Surrogate-model predictions

formula	method	remark	work of separation [J/m²]
AgInS₂ (101) covered by TiC (100)	ML-predicted r²SCAN+rVV10	this method failed a lab check: work of separation	0.88
ZrB₁₂ (100) covered by Dy (0001)	ML-predicted r²SCAN+rVV10	-	4.25
R-3m MoB2(10-14) on P4/nmm AgLaOS(001)	ML-predicted r²SCAN+rVV10	this method failed a lab check: work of separation	1.58
Fm-3m Ag(100) on Fdd2 Y3Ge5(001)	ML-predicted r²SCAN+rVV10	-	2.13
Bi₂Te₃ (0001) covered by RuAl (110)	ML-predicted r²SCAN+rVV10	this method failed a lab check: work of separation	1.38
Cs₂ZrCl₆ (111) covered by Rh (111)	ML-predicted r²SCAN+rVV10	this method failed a lab check: work of separation	0.5
interface between Sr (111) and Mo₅Si₃ (101)	ML-predicted r²SCAN+rVV10	this method has passed no lab check, and failed one on pairs that react	2.2
TaSb₂ (101̄) covered by ZrSi (001)	ML-predicted r²SCAN+rVV10	-	1.6
Pm-3n Nb3Sn(100) on I4/mmm Sr4As2O(001)	ML-predicted r²SCAN+rVV10	this method failed a lab check: work of separation	1.41
P63/mmc Ru(0001) on F-43m CdTe(111)B	ML-predicted r²SCAN+rVV10	this method failed a lab check: work of separation	2.15
LiO (101̄0) covered by Pd₇Se₄ (100)	ML-predicted r²SCAN+rVV10	this method failed a lab check: work of separation	0.6
interface between Al₃Sc (111) and BaWO₄ (101)	ML-predicted r²SCAN+rVV10	this method failed a lab check: a work of adhesion's change between two substrates	0.62